# Surrogate-model predictions for materials that may not exist (not simulated directly)

[ML-r2SCAN] α-Ga2O3 (0001) with a Ta2C overlayer: specific interface energy γ_i = -1.25 J/m2
[ML-r2SCAN] Ga2AsP (110) with a Ni3Si overlayer: specific interface energy γ_i = 1.15 J/m2
[ML-r2SCAN] Si (111) with a Zr5Ge3 overlayer, with B segregated at the interface: specific interface energy γ_i = 0.49 J/m2
[ML-r2SCAN] diamond (001) with a ZrBi overlayer: specific interface energy γ_i = 3.53 J/m2
[ML-r2SCAN] GaN (000-1) with a LaRh2 overlayer: specific interface energy γ_i = 1.00 J/m2
[ML-r2SCAN] AlAs (001) with a Pt3Ga overlayer: specific interface energy γ_i = -0.06 J/m2
[ML-r2SCAN] InP (110) with a NiBi2 overlayer: specific interface energy γ_i = 0.48 J/m2
[ML-r2SCAN] CdSe (10-10) with an Y3Ge5 overlayer: specific interface energy γ_i = -0.95 J/m2
[ML-r2SCAN] HfSi on CdS(10-10): specific interface energy γ_i = 0.07 J/m2
[ML-r2SCAN] AlN (0001) with a Fe3Sn overlayer: specific interface energy γ_i = 2.99 J/m2
[ML-r2SCAN] ZrMo2 on Ge(001): specific interface energy γ_i = 0.09 J/m2
[ML-r2SCAN] BeTe (001) with a Ta5As4 overlayer: specific interface energy γ_i = 1.10 J/m2